## glassy Si<sub>0.55</sub>Nb<sub>0.29</sub>Mg<sub>0.16</sub>O<sub>x</sub>
ML-r2SCAN with HSE06's shift results
remark: a learned potential made the glass; this method failed a lab check
predicted optical band gap (Tauc): 4.66 eV

## KTa<sub>0.5</sub>Nb<sub>0.5</sub>O<sub>3</sub>/PbSnO<sub>3</sub> heterojunction (substrate: Ba<sub>0.5</sub>Pb<sub>0.5</sub>SnO<sub>3</sub>(001))
an ML model of a dielectric-dependent hybrid with spin–orbit coupling results
remark: this method failed a lab check
conduction-band offset (second layer minus the first layer): 0.24 eV

## F in Al at 850 K
ML-r2SCAN results
grain-boundary segregation free energy ΔG<sub>seg</sub>: -0.72 eV

## CsYO2 in P63/mmc
ML-r2SCAN+U and HSE06 results
ε(0): 16.0

## ZrMo6O20 in C2/m
ML-HSE06 results
electronic contribution to the dielectric constant: 4.37

## MgWO4 in P2/c, Li on Mg's site
ML-r2SCAN with HSE06 band edges results
remark: further charges may be stable
acceptor level (0/-1) above E<sub>v</sub>: 1.02 eV

## Ca<sub>3</sub>Ru<sub>4</sub>Si<sub>4</sub> in I-43m
ML-r2SCAN results
electrical resistivity at 300 K: 127 micro-ohm cm

## ordered K<sub>0.5</sub>Na<sub>0.5</sub>C in Pnma
ML-r2SCAN results
ε(0): 6.7

## benitoite-type BaSi<sub>4</sub>O<sub>9</sub>
ML-r2SCAN results
elastic shear modulus: 76 GPa

## AgNb<sub>0.75</sub>Sb<sub>0.25</sub>O<sub>3</sub>/KTa<sub>0.5</sub>Nb<sub>0.5</sub>O<sub>3</sub> heterojunction (substrate: AgSbO<sub>3</sub>(001))
an ML model of a dielectric-dependent hybrid with spin–orbit coupling results
remark: this method failed a lab check
conduction-band offset (second layer minus the first layer): 0.14 eV

## La<sub>3</sub>Al<sub>5</sub>O<sub>12</sub> garnet
ML-r2SCAN, quasi-harmonic to first order results
mean linear thermal expansion coefficient at 300 K from r2SCAN: 7.0 10⁻⁶/K

## MgRh<sub>5</sub>Zn<sub>6</sub> in Immm
ML-r2SCAN results
ΔH<sub>f</sub>: -0.46 eV per atom